Estimates, from a fitted model

ML-estimated E_g [eV]
Ca3Ga2Ni2F16 | 5.9
KB5Sr0.2Pb0.8O9 | 3.2
Fe0.9Mg0.1Bi2O4 [Fd-3m] | 1.8
In0.94Ga0.06AgS2 | 2.0
Sr4Li2CdSi3 | 0.75
Cs3Ag9(PO4)4 | 2.9
EuSi2(SAs)2 | 1.7
EuCdGe0.99Si0.01S4 | 2.5
CsSrAsO4 | 5.3
Mg0.07Sr0.93H2 | 3.7
Ga3Cu0.3Ag0.7S5 | 2.5
K2NbAgSe4 | 2.2
Ba0.6Nb0.4As2 | 0.9
KHgPO3 | 3.9
Nd3SiAgSe7 | 2.1
NaCoS2O8 | 2.8
Rb3ScSb0.03O5.97H6 | 4.9
HgBrCl0.5F0.5 | 3.1
CsLiCl3 | 3.7
Rb3K(WO4)2 [P-3m1] | 5.6
Cu1.76Ag0.24ZnSnS4 | 1.5
PbI0.7Cl0.3F | 3.1
La3V6Cr5P2O32 | 2.1
RbCd0.08Mn0.92Sb | 0.79